# Neural-network predictions for known or invented materials (not simulated directly)

Calculations on P42/mnm IrO2(100) on I-4 ZnIn2Te4(100) with ML-r2SCAN+rVV10 with HSE06 band edges (remark: this method failed a lab check) yield a Φ_Bn of 1.06 eV. Calculations on CuAu₃ (110)/CuGaTe₂ (103) with ML-r2SCAN+rVV10 with HSE06 band edges (remark: this method failed a lab check) yield a Φ_Bn of 0.87 eV. Calculations on P213 RhSi(110) on R-3 In6WO12(11-20) with ML-r2SCAN+rVV10 with HSE06 band edges (remark: this method failed a lab check) yield a Φ_Bn of 0.33 eV. With ML-r2SCAN+rVV10 with HSE06 band edges, we obtain for Cmcm NiB(010) on P4/nmm CaHI(001) (remark: this method failed a lab check) a Φ_Bn of 1.59 eV.